These calculated values have been blurred a little, so none is exact

## LaAlO3 [R-3c], Sn migration by the interstitial mechanism, rhombohedral, charge 0
approximate DFT (r2SCAN) results
remark: r2SCAN's barrier changed by -0.60 eV from the smaller supercell to the larger, so it may not be converged in the cell's size
E$_m$ (3D): 2 eV

## 4H-carborundum [P6$_3$mc, hexagonal], complex of F incorporated on the C sublattice and C on the Si site ($\mathrm{F_{C}}$–$\mathrm{C_{Si}}$)
approximate hybrid DFT (HSE06) results
(+/2+) charge transition level above the VBM: 1.41 eV

## α-aluminum(III) oxide, oxygen–aluminum divacancy ($\mathrm{v_{O}}$–$\mathrm{v_{Al}}$)
approximate hybrid DFT (HSE06) results
remark: v_Al can rearrange into a lower defect
pairing energy (energy released on pairing) for $\mathrm{v_{Al}}$′ + $\mathrm{v_{O}}^{••}$ ⇌ ($\mathrm{v_{Al}}$-$\mathrm{v_{O}}$)$^{•}$: 2.77 eV

## diamond cubic Si [Fd-3m], Te on Si's site next to interstitial C
approximate hybrid DFT (HSE06) results
remark: the host may rearrange around Te_Si–C_i(+1)
pairing energy (energy released on pairing) for E$_F$ = E$_v$ + E$_g$/2: 1.19 eV

## wurtzite GaN [P63mc], In on Ga's site next to Mn on Ga's site
approximate hybrid DFT (HSE06) results
(-/0) charge transition level above the VBM: 1.74 eV

## zircon-type ZrSiO$_4$, Cu diffusing interstitially, 2+ charge state, unpaired electrons: 1
approximate hybrid DFT (HSE06) results
ΔE$_m$ ([0 0 1] direction): 0.6 eV

## anatase titanium(IV) oxide [I4$_1$/amd, tetragonal], complex of an O vacancy defect and Y incorporated on the Ti sublattice ($\mathrm{v_{O}}$–$\mathrm{Y_{Ti}}$)
approximate hybrid DFT (HSE06) results
remark: Y_Ti–v_O(+1) is lower with its parts further apart
pairing energy (energy released on pairing) for neutral defects: 2.69 eV

## rutile tin(IV) oxide, In diffusing interstitially, 3+ charge state
approximate DFT (r2SCAN) results
ΔE$_m$ ([0 0 1] direction): 0.06 eV

## cubic diindium trioxide, complex of Zn incorporated on the In sublattice and F incorporated on the O sublattice ($\mathrm{Zn_{In}}$–$\mathrm{F_{O}}$)
approximate hybrid DFT (HSE06) results
(0/+) charge transition level above the VBM: 1.06 eV

## m-hafnium(IV) oxide, complex of N incorporated on the O sublattice and C incorporated on the O sublattice ($\mathrm{N_{O}}$–$\mathrm{C_{O}}$)
approximate hybrid DFT (HSE06) results
remark: a level of C_O–N_O may be missing
pairing energy (energy released on pairing) for neutral defects: 2.66 eV

## monoclinic zirconium(IV) oxide [P2$_1$/c, monoclinic], complex of F in an interstitial position and Ge incorporated on the Zr sublattice ($\mathrm{F_{i}}$–$\mathrm{Ge_{Zr}}$)
approximate hybrid DFT (HSE06) results
remark: Ge_Zr–F_i can rearrange into a lower defect
(3-/-) charge transition level above the VBM: 3.92 eV

## hexagonal La2O3 [P-3m1], Al on La's site next to Hf on La's site
approximate hybrid DFT (HSE06) results
remark: the host may rearrange around Al_La–Hf_La(+2)
pairing energy (energy released on pairing) for $\mathrm{Al_{La}}^{•}$ + $\mathrm{Hf_{La}}^{•}$ ⇌ ($\mathrm{Al_{La}}$-$\mathrm{Hf_{La}}$)$^{••}$: 0.55 eV

## alpha-quartz silicon(IV) oxide [P3$_2$21, trigonal], complex of Cu in an interstitial position and C incorporated on the O sublattice ($\mathrm{Cu_{i}}$–$\mathrm{C_{O}}$)
approximate hybrid DFT (HSE06) results
remark: C_O–Cu_i(+3) may not be converged; the host may rearrange around C_O–Cu_i(+3)
(2+/3+) charge transition level above the VBM: 0.09 eV

## ZnO [P63mc], Ta migration by the interstitial mechanism, wurtzite, charge +3
approximate DFT (r2SCAN) results
remark: In r2SCAN a form with the displaced host atom further from the guest, or the host further rearranged, lies up to 0.6 eV below the lowest compact form; In r2SCAN, at the highest saddle, a mostly filled level lies 0.18 eV above the host's conduction edge, so with that method's gap the defect may not hold this charge there
migration energy barrier E$_m$ parallel to the (0 0 1) plane: 1.24 eV

## tetragonal strontium titanium trioxide, complex of Nb incorporated on the Ti sublattice and Mg incorporated on the Ti sublattice ($\mathrm{Nb_{Ti}}$–$\mathrm{Mg_{Ti}}$)
approximate hybrid DFT (HSE06) results
remark: sensitive to the host's soft mode; the perfect host can distort, which the reference lacks; the host may rearrange around Mg_Ti–Nb_Ti(+1); the host may rearrange around Mg_Ti(0)
pairing energy (energy released on pairing) for $\mathrm{Mg_{Ti}}^{×}$ + $\mathrm{Nb_{Ti}}^{•}$ ⇌ ($\mathrm{Mg_{Ti}}$-$\mathrm{Nb_{Ti}}$)$^{•}$: -0.54 eV

## aluminium arsenide (AlAs), complex of an Al vacancy defect and O incorporated on the As sublattice ($\mathrm{v_{Al}}$–$\mathrm{O_{As}}$)
approximate hybrid DFT (HSE06) results
(-/0) charge transition level below the CBM: 1.51 eV

## zinc-blende SiGe [F-43m], vacancy of Si next to interstitial H, an ordered alloy
approximate hybrid DFT (HSE06) results
pairing energy (energy released on pairing) for $\mathrm{v_{Si}}$′ + $\mathrm{H_{i}}^{•}$ ⇌ ($\mathrm{v_{Si}}$-$\mathrm{H_{i}}$)$^{×}$: 2.19 eV

## 2H-MoS2 [P63/mmc], O on S's site next to Se on S's site
approximate hybrid DFT (HSE06) results
pairing energy (energy released on pairing) for $\mathrm{O_{S}}^{×}$ + $\mathrm{Se_{S}}^{×}$ ⇌ ($\mathrm{O_{S}}$-$\mathrm{Se_{S}}$)$^{×}$: -0.14 eV

## aluminium nitride (AlN), complex of a N vacancy defect and Ca incorporated on the Al sublattice ($\mathrm{v_{N}}$–$\mathrm{Ca_{Al}}$)
approximate hybrid DFT (HSE06) results
pairing energy (energy released on pairing) for $\mathrm{Ca_{Al}}$′ + $\mathrm{v_{N}}^{•}$ ⇌ ($\mathrm{Ca_{Al}}$-$\mathrm{v_{N}}$)$^{×}$: 1.26 eV

## C-type scandium sesquioxide, complex of F incorporated on the O sublattice and Al incorporated on the Sc sublattice ($\mathrm{F_{O}}$–$\mathrm{Al_{Sc}}$)
approximate hybrid DFT (HSE06) results
(0/+) charge transition level above the VBM: 5.5 eV

## sphalerite (zinc monosulfide), complex of Na incorporated on the Zn sublattice and Ag incorporated on the Zn sublattice ($\mathrm{Na_{Zn}}$–$\mathrm{Ag_{Zn}}$)
approximate hybrid DFT (HSE06) results
pairing energy (energy released on pairing) for $\mathrm{Ag_{Zn}}^{•}$ + $\mathrm{Na_{Zn}}$′ ⇌ ($\mathrm{Ag_{Zn}}$-$\mathrm{Na_{Zn}}$)$^{×}$: 0.83 eV

## gallium monoarsenide (GaAs), complex of S incorporated on the As sublattice and Cu incorporated on the Ga sublattice ($\mathrm{S_{As}}$–$\mathrm{Cu_{Ga}}$)
approximate hybrid DFT (HSE06) results
pairing energy (energy released on pairing) for $\mathrm{Cu_{Ga}}$′′ + $\mathrm{S_{As}}^{•}$ ⇌ ($\mathrm{Cu_{Ga}}$-$\mathrm{S_{As}}$)′: 1.15 eV

## hafnium(IV) silicate (HfSiO$_4$) [I4$_1$/amd, tetragonal], complex of La incorporated on the Hf sublattice and F incorporated on the O sublattice ($\mathrm{La_{Hf}}$–$\mathrm{F_{O}}$)
approximate hybrid DFT (HSE06) results
pairing energy (energy released on pairing) for $\mathrm{F_{O}}^{•}$ + $\mathrm{La_{Hf}}^{×}$ ⇌ ($\mathrm{F_{O}}$-$\mathrm{La_{Hf}}$)$^{•}$: 0.22 eV

## disilicon dinitride oxide (Si$_2$N$_2$O) [Cmc2$_1$, orthorhombic], silicon–nitrogen divacancy ($\mathrm{v_{Si}}$–$\mathrm{v_{N}}$)
approximate hybrid DFT (HSE06) results
remark: v_N–v_Si(-2) can rearrange into a lower defect; v_N–v_Si can rearrange into a lower defect; v_N(0) can rearrange into a lower defect; v_N can rearrange into a lower defect; the host may rearrange around v_Si(-2); v_Si can rearrange into a lower defect
pairing energy (energy released on pairing) for $\mathrm{v_{N}}^{×}$ + $\mathrm{v_{Si}}$′′ ⇌ ($\mathrm{v_{N}}$-$\mathrm{v_{Si}}$)′′: 4.91 eV

## ordered Hf$_{0.5}$Zr$_{0.5}$O$_2$ [Pc, monoclinic], complex of an O vacancy defect and N incorporated on the O sublattice ($\mathrm{v_{O}}$–$\mathrm{N_{O}}$), an ordered alloy
approximate hybrid DFT (HSE06) results
remark: a level of N_O–v_O may be missing
pairing energy (energy released on pairing) for E$_F$ = E$_v$ + E$_g$/2: 0.63 eV

## tetragonal tin(II) oxide, Cl diffusing interstitially, 1+ charge state
approximate hybrid DFT (HSE06) results
migration energy barrier E$_m$ parallel to the (0 0 1) plane: 1.07 eV

## cubic yttrium sesquioxide [Ia$\bar{3}$, cubic], complex of an Y vacancy defect and Ca incorporated on the Y sublattice ($\mathrm{v_{Y}}$–$\mathrm{Ca_{Y}}$)
approximate hybrid DFT (HSE06) results
remark: Ca_Y–v_Y(-4) may not be converged
pairing energy (energy released on pairing) for $\mathrm{Ca_{Y}}$′ + $\mathrm{v_{Y}}$′′′ ⇌ ($\mathrm{Ca_{Y}}$-$\mathrm{v_{Y}}$)′′′′: -0.82 eV

## cubic diamond (carbon), complex of H in an interstitial position and a substitutional Be atom ($\mathrm{H_{i}}$–$\mathrm{Be_{C}}$)
approximate hybrid DFT (HSE06) results
pairing energy (energy released on pairing) for $\mathrm{Be_{C}}$′ + $\mathrm{H_{i}}^{•}$ ⇌ ($\mathrm{Be_{C}}$-$\mathrm{H_{i}}$)$^{×}$: 3.55 eV

## β-gallium sesquioxide [C2/m, monoclinic], complex of Zr incorporated on the Ga sublattice and S incorporated on the O sublattice ($\mathrm{Zr_{Ga}}$–$\mathrm{S_{O}}$)
approximate hybrid DFT (HSE06) results
pairing energy (energy released on pairing) for neutral defects: -0.8 eV

## zinc telluride (ZnTe), C diffusing interstitially, neutral charge state
approximate DFT (r2SCAN) results
E$_m$ (3D): 1.02 eV

## zinc-blende GaSb [F-43m], Zn on Ga's site next to a vacancy of Sb
approximate hybrid DFT (HSE06) results
remark: v_Sb can rearrange into a lower defect
pairing energy (energy released on pairing) for neutral defects: 0.93 eV

## CuAu-type In$_{0.5}$Ga$_{0.5}$As, complex of a Ga vacancy defect and Si incorporated on the In sublattice ($\mathrm{v_{Ga}}$–$\mathrm{Si_{In}}$), an ordered alloy
approximate hybrid DFT (HSE06) results
remark: Si_In–v_Ga(0) may not be converged; Si_In–v_Ga can rearrange into a lower defect
(-/0) charge transition level above the VBM: 0.56 eV